Predictions of a model fitted to DFT for materials that may not exist (not first-principles results):

β-Al1.25Ga0.75O3/β-In0.5Ga1.5O3 on β-Sc2O3(010) / an ML model of a dielectric-dependent hybrid + spin-orbit coupling (remark: this method failed a lab check) / barrier height for electrons going from the first layer to the second layer -1.73 eV
β-Al0.25In0.25Ga1.5O3/β-Al1.5In0.5O3 on β-Al1.5Ga0.5O3(−201) / an ML model of a dielectric-dependent hybrid + spin-orbit coupling (remark: this method failed a lab check) / barrier height for electrons going from the first layer to the second layer 0.88 eV
interface of BaHf₀.₇₅Ge₀.₂₅O₃ with Ba₀.₅Pb₀.₅HfO₃ grown on PrScO₃(001) / an ML model of a dielectric-dependent hybrid + spin-orbit coupling (remark: this method failed a lab check) / barrier height for electrons going from the first layer to the second layer -1.06 eV
interface of PbZrO₃ with SrHfO₃ grown on Ba₀.₅Pb₀.₅Zr₀.₅Sn₀.₅O₃(001) / an ML model of a dielectric-dependent hybrid + spin-orbit coupling (remark: this method failed a lab check) / barrier height for electrons going from the first layer to the second layer 1.68 eV
interface of Ba₀.₅Pb₀.₅Sn₀.₅Ti₀.₅O₃ with Ca₀.₅Pb₀.₅HfO₃ grown on PbSnO₃(001) / an ML model of a dielectric-dependent hybrid + spin-orbit coupling (remark: this method failed a lab check) / barrier height for electrons going from the first layer to the second layer 1.09 eV
interface of SrZr₀.₂₅Ti₀.₇₅O₃ with PbSnO₃ grown on SrTiO₃(001) / an ML model of a dielectric-dependent hybrid + spin-orbit coupling (remark: this method failed a lab check) / barrier height for electrons going from the first layer to the second layer 0.06 eV
interface of NaSbO₃ with BiGa₀.₂₅Sc₀.₇₅O₃ grown on Ba₀.₅Pb₀.₅TiO₃(001) / an ML model of a dielectric-dependent hybrid + spin-orbit coupling (remark: this method failed a lab check) / barrier height for electrons going from the first layer to the second layer 2.05 eV
interface of Sr₀.₅Pb₀.₅TiO₃ with SrSn₀.₇₅Ti₀.₂₅O₃ grown on PbTiO₃(001) / an ML model of a dielectric-dependent hybrid + spin-orbit coupling (remark: this method failed a lab check) / barrier height for electrons going from the first layer to the second layer 1.27 eV
interface of Ca₀.₅Pb₀.₅Zr₀.₅Ge₀.₅O₃ with LaGaO₃ grown on SrTiO₃(001) / an ML model of a dielectric-dependent hybrid + spin-orbit coupling (remark: this method failed a lab check) / barrier height for electrons going from the first layer to the second layer 0.13 eV
interface of β-(Al₀.₃₇₅Ga₀.₆₂₅)₂O₃ with β-(Al₀.₇₅In₀.₂₅)₂O₃ grown on β-Al₁.₅Ga₀.₅O₃(001) / an ML model of a dielectric-dependent hybrid + spin-orbit coupling (remark: this method failed a lab check) / barrier height for electrons going from the first layer to the second layer 0.02 eV
interface of NaTa₀.₂₅Sb₀.₇₅O₃ with NaNbO₃ grown on KTaO₃(001) / an ML model of a dielectric-dependent hybrid + spin-orbit coupling (remark: this method failed a lab check) / barrier height for electrons going from the first layer to the second layer 0.00 eV
interface of LaInO₃ with K₀.₅Na₀.₅TaO₃ grown on LaScO₃(001) / an ML model of a dielectric-dependent hybrid + spin-orbit coupling (remark: this method failed a lab check) / barrier height for electrons going from the first layer to the second layer -1.32 eV
interface of β-AlGaO₃ with β-Al₀.₅In₀.₅GaO₃ grown on β-Al₀.₇₅In₀.₂₅GaO₃(001) / an ML model of a dielectric-dependent hybrid + spin-orbit coupling (remark: this method failed a lab check) / barrier height for electrons going from the first layer to the second layer -0.92 eV
BiGaO3/Sr0.5Pb0.5TiO3 on LaGaO3(001) / an ML model of a dielectric-dependent hybrid + spin-orbit coupling (remark: this method failed a lab check) / barrier height for electrons going from the first layer to the second layer -0.51 eV
interface of Ca₀.₅Pb₀.₅Zr₀.₂₅Hf₀.₇₅O₃ with Ba₀.₅Pb₀.₅SnO₃ grown on Y₀.₅Bi₀.₅ScO₃(001) / an ML model of a dielectric-dependent hybrid + spin-orbit coupling (remark: this method failed a lab check) / barrier height for electrons going from the first layer to the second layer -2.23 eV
PbZr0.25Sn0.75O3/PbSnO3 on BiInO3(001) / an ML model of a dielectric-dependent hybrid + spin-orbit coupling (remark: this method failed a lab check) / barrier height for electrons going from the first layer to the second layer -0.64 eV